Surrogate-model predictions

InP, K hopping between interstitial positions, 1+ charge state
functional: surrogate HSE06
migration barrier: 1.18 eV

monoclinic HfO2, Li–Na defect pair (Li_i–Na_i)
functional: surrogate HSE06
binding energy Eb for Fermi level at the host's own trapped hole's level (isolated defects minus complex): -0.07 eV

2H-MoS2, Ga–Y defect pair (Ga_Mo–Y_Mo)
functional: ML-estimated HSE06
binding energy Eb for (Ga_Mo-Y_Mo) (q = -3) formed from Ga_Mo (q = -2) + Y_Mo (q = -1) (isolated defects minus complex): -0.33 eV

Si2N2O (Cmc21, No. 36), I–Ti defect pair (I_O–Ti_Si)
functional: ML-estimated HSE06
binding energy Eb for (I_O-Ti_Si) (q = -3) formed from I_O (q = -1) + Ti_Si (q = -2) (isolated defects minus complex): 0.22 eV

InGaZnO4 (P2/m, No. 10), N–P defect pair (N_O–P_O), ordered alloy structure
functional: ML-predicted HSE06
binding energy Eb for (N_O-P_O) (q = -2) formed from N_O (q = -1) + P_O (q = -1) (isolated defects minus complex): -0.26 eV

ZnSe (F-43m), Pt migration by the interstitial mechanism, zinc-blende, charge +2
functional: surrogate r2SCAN
migration barrier: 0.75 eV

hafnon (HfSiO4), Zr–Cl defect pair (Zr_Si–Cl_i)
functional: ML-estimated HSE06
remark: shallow levels aren't counted
(-/3-) thermodynamic transition level above the valence band edge: 6.83 eV

MgO, Sb hopping between interstitial positions, 3+ charge state
functional: ML-r2SCAN
migration barrier: 2.13 eV